Estimated by a model fitted to DFT

GeO2 (P42/mnm), Sb migration by the interstitial mechanism, rutile, charge +5 by surrogate r2SCAN => migration barrier 1.98 eV